Rough figures, taken from calculations and perturbed at random.

The approximate dielectric-dependent hybrid + SOC data give the hole barrier from the first layer into the second for YScO3/BiGa0.5Y0.5O3 on YScO3(001) as -0.94 eV.
For the interface of Al0.0625Ga0.9375P0.8125Sb0.1875 with Ge, strained to GaAs (110), the hole barrier from the first layer into the second at the approximate HSE06 + SOC level of theory is -0.6 eV.
Going by approximate HSE06 + SOC, the hole barrier from the first layer into the second for In0.1875Ga0.8125As0.375P0.625/In0.5625Al0.0625Ga0.375P on GaAs(001) should be about 0.14 eV.
Based on approximate HSE06 + SOC, the hole barrier from the first layer into the second for the interface of In0.625Al0.375As0.3125P0.6875 with In0.6875Al0.25Ga0.0625As0.9375P0.0625, strained to InP (001) is estimated at about -0.13 eV.
The approximate HSE06 + SOC hole barrier from the first layer into the second for the interface of MgSe with Cd0.0625Zn0.9375Te, strained to Hg0.125Mg0.875Se (001) is about -1.97 eV.
What does approximate HSE06 + SOC give for the hole barrier from the first layer into the second of the interface of In0.125Ga0.875As0.9375P0.0625 with GaP0.125As0.875, strained to GaAs (001)? about 0.08 eV.
